At the ML-r²SCAN level, HgBrF5 (C2/c) shows an electronic permittivity by r2SCAN of 2.9.

According to ML-HSE06, ErBi2O4I (P4/mmm) has an electronic permittivity of 5.7.